Machine-learning estimates, not calculations

We ran ML-HSE06 on the Lu_W-N_i pair in bulk 2H-WS2 (remark: shallow levels aren't counted) and found that its transition level above valence band (0/-1) is 1.14 eV.

We ran estimated HSE06 on Ge on La's site next to Mg on La's site in hexagonal La2O3 (remark: shallow levels aren't counted) and found that its 0/-2 thermodynamic level (from VBM) is 3.52 eV.

When substitutional La on the B site immediately neighbouring a single Nb atom replacing B in cubic BN is calculated with ML-HSE06 (remark: shallow levels aren't counted), the -1/-2 ionization level above the VBM is 5.59 eV.

We ran estimated HSE06 on tin replacing a silicon atom beside palladium substituting for silicon in silicon (remark: shallow levels aren't counted) and found that its 0/-1 ionization level above the VBM is 0.97 eV.